Within ML-r²SCAN+rVV10 with HSE06 band edges, cubic ZrO₂(111) with a hexagonal WS₂(0001) overlayer is found to have a barrier height for holes going from WS₂ to ZrO₂ of 2.5 eV.
The (110) surface of Te2SO7 (Pmn21) (from the bulk band edges) was studied in ML-HSE06 hybrid DFT, where its ionization potential (IP) equals 8.4 eV.
Within ML-r2SCAN meta-GGA, Ag₃Ca₄PdSn₂ (Cmm2) is found to have a shear modulus of elasticity of 22 GPa.
The (11-20) surface of PtCu2Fe3 (R-3) was studied in ML-r2SCAN meta-GGA, where its specific surface energy equals 2.0 J m-2.
Within ML-HSE06 hybrid DFT, As₂In₃PTe₃Zn₃ (R3m) is found to have an estimated band gap Eg of 1.1 eV.
Within ML-r2SCAN meta-GGA, the (100) surface of Li4NbO4 (P2/c) is found to have a specific surface energy of 0.6 J m-2.
La₄NiZn (P2₁/m) was studied in ML-r2SCAN meta-GGA, where its estimated band gap Eg equals 0.0 eV.
amorphous N45Co43Zr12 was studied in ML-r2SCAN meta-GGA (remark: a learned potential made the glass), where its ΔE_form equals -0.2 eV per atom.
HgMg₂(101̄7) (R3̄m) was studied in ML-r²SCAN+D4, where its work function φ equals 3.8 eV.
Within ML-r²SCAN+rVV10, Mg₅P₂Te₂(101) (P4₂/nmc) (from the bulk band edges) is found to have an ionization potential (IP) of 4.9 eV.
Within ML-r²SCAN+rVV10, C₁₅H₁₇BrO₃S (P1̄) is found to have a valence-band hole effective mass of 10 m0.
2L-TaTeO₄(OH) was studied in ML-r²SCAN+rVV10 (remark: this method failed a lab check), where its separation work equals 0.48 J m-2.
amorphous titanium hafnium tantalum oxide (Hf/(Ti+Hf+Ta) = 0.3, Ta/(Ti+Hf+Ta) = 0.28) was studied in ML-r²SCAN+rVV10 (remark: a learned potential made the glass), where its Young's modulus equals 117 GPa.
Within ML-DD-RSH-CAM with spin-orbit coupling, Na₃PaSe₄ (Cmmm) is found to have an estimated band gap Eg of 2.7 eV.
Within ML-r²SCAN+rVV10, the (210) surface of C12H9Br2O4P (Pc) (from the bulk band edges) is found to have an ionization potential (IP) of 6.3 eV.
The (10-13) surface of ThPd3B2 (P6/mmm) was studied in ML-r2SCAN meta-GGA, where its specific surface energy equals 1.4 J m-2.
Within ML-HSE06 hybrid DFT, As₂Br₃I₉In₂ (R3̄) is found to have an ε∞ of 5.4.
Within ML-r²SCAN+U, B₂CoCrO₆(111) (C2/c) (from the bulk band edges) is found to have an ionization potential (IP) of 7.1 eV.
Cu₄O₁₅Ru₃Sr₃ (P2₁/c) was studied in ML-r2SCAN meta-GGA, where its estimated band gap Eg equals 0.1 eV.
Within ML-r²SCAN+rVV10 with HSE06 band edges, cubic RhSi(110) deposited on cubic LiH(100) (remark: this method failed a lab check) is found to have an n-type Schottky barrier height of 1.8 eV.
NaS₂TlZn (C2/m) was studied in ML-r²SCAN+rVV10, where its me* equals 0.4 m0.
Mn₂O₈WZr (Cmmm) was studied in ML-r²SCAN+U, where its enthalpy of formation equals -2.5 eV per atom.
Within ML-r2SCAN meta-GGA, BiCrSe (P2₁3) (remark: without LO-TO splitting) is found to have a highest phonon wavenumber at q = 0 (without LO–TO splitting) of 224 cm^-1.
Ge₇Nb₁₀(101̄0) (P3̄1m) was studied in ML-r2SCAN meta-GGA, where its specific surface energy equals 2.0 J m-2.